Estimated by a model fitted to DFT

Task: estimate the ML-estimated HSE06 hybrid DFT result for a vanadium substitutional next to a Sn substitutional in silicon (remark: shallow levels aren't counted).
Answer: transition level below conduction band (+1/0) 0.46 eV

Q: What does surrogate HSE06 give for a single Ge atom replacing Zr in the first coordination shell of a single Cu atom replacing Hf in HfZrO4 in Pc (an ordered alloy) (remark: shallow levels aren't counted)?
A: The transition level below conduction band (-1/-2) is 3.77 eV.

Task: estimate the ML-predicted HSE06 result for a single Hf atom replacing Ti as a nearest neighbour of As substituting for O in tetragonal SrTiO3 in I4/mcm (remark: shallow levels aren't counted).
Answer: +5/+3 level below the conduction band minimum 1.89 eV

Q: What does surrogate HSE06 give for the nearest-neighbour configuration of an extra Ni atom between lattice sites and interstitial Co in rhombohedral perovskite LaAlO3 (remark: shallow levels aren't counted)?
A: The transition level below conduction band (+4/+3) is 3.5 eV.